monoclinic CaAlTaO5 in P2_1/c, no. 14 by ML-HSE06 → static dielectric constant 20.8
monoclinic strontium aluminate in C2, no. 5 by ML-HSE06 → static dielectric constant 10.0
trigonal TbGeSe3 in P-3m1, no. 164 by ML-r2SCAN → static dielectric constant 11.5
monoclinic AgRa2O2I in Pm, no. 6 by ML-r2SCAN → static dielectric constant 10.9
triclinic Sr2La2AgAuSe6 in P-1, no. 2 by ML-r2SCAN and r2SCAN+rVV10 → static dielectric constant 16.7
triclinic Ra3SrY8F32 in P1, no. 1 by ML-PBE0 → static dielectric constant 10.7
BaNiF5 in P212121 by ML-r2SCAN+U and HSE06 → static dielectric constant 8.0
C9H10ClN3O in P-1 by ML-r2SCAN and HSE06 → static dielectric constant 4.05
monoclinic WLu2O6 in P2_1/c, no. 14 by ML-r2SCAN → static dielectric constant 20.2
orthorhombic Y2Zr2Sc2Al2O11 in Pmm2, no. 25 by ML-HSE06 → static dielectric constant 19.9
tetragonal YBiCu2O2S2 in P4mm, no. 99 by ML-r2SCAN → static dielectric constant 37.2
Ni2Mo4ICl3O20 in P21/c by ML-r2SCAN+U and HSE06 → static dielectric constant 8.6
monoclinic potassium hexatitanate in C2/m, no. 12 by ML-r2SCANh → static dielectric constant 31.0
NbAgS2O in C2/c by ML-r2SCAN → static dielectric constant 25.6
tetragonal Ba3YS4Br in I4/mcm, no. 140 by ML-r2SCAN and r2SCAN+rVV10 → static dielectric constant 16.9
Tl2PaTe3 in C2/m by ML-r2SCAN → static dielectric constant 21.4
monoclinic Sr2LuRuO6 in C2/m, no. 12 by ML-r2SCAN and HSE06 → static dielectric constant 23.0
trigonal MgSnI4 in P-3m1, no. 164 by ML-r2SCAN and r2SCAN+rVV10 → static dielectric constant 14.8
monoclinic Al7O9N in C2/m, no. 12 by ML-r2SCAN → static dielectric constant 8.2
SrZnSb4I6F4 in Pm-3m by ML-r2SCAN → static dielectric constant 40.6
monoclinic RbScSnO4 in P2, no. 3 by ML-r2SCAN+U and HSE06 → static dielectric constant 10.3
Rb2Al2O(AsO4)2 in P-1 by ML-r2SCAN → static dielectric constant 6.06
tetragonal Li2MnReO8 in P4_2/nmc, no. 137 by ML-r2SCAN → static dielectric constant 7.3
triclinic C9H11BO4 in P-1, no. 2 by ML-r2SCAN+rVV10 → static dielectric constant 3.95
rhombohedral Gd3AuO6 in R3m, no. 160 by ML-r2SCAN → static dielectric constant 14.6
triclinic KBa4GaIO9 in P1, no. 1 by ML-r2SCAN → static dielectric constant 16.2
orthorhombic Ti2Ga2FeCoO10 in Cmc2_1, no. 36 by ML-r2SCAN+U and HSE06 → static dielectric constant 21.0
orthorhombic CsMgVF6 in Imma, no. 74 by ML-r2SCAN+U and HSE06 → static dielectric constant 7.0
rhombohedral KSi3O6Br in R-3, no. 148 by ML-r2SCAN → static dielectric constant 5.54
monoclinic BaSrW3S10 in C2/m, no. 12 by ML-r2SCAN+U and HSE06 → static dielectric constant 9.8
CdRh2Se4 in Fd-3m by ML-r2SCAN → static dielectric constant 15.1
HgCdO2 in C2/m by ML-r2SCAN → static dielectric constant 8.7